Surrogate-model predictions

[ML-HSE06] HfO2 [Pca21], Mo on Hf's site next to W on Hf's site: binding energy of the complex for (Mo_{Hf}-W_{Hf})^{5-} formed from Mo_{Hf}^{2-} + W_{Hf}^{3-} (positive if bound) = -0.09 eV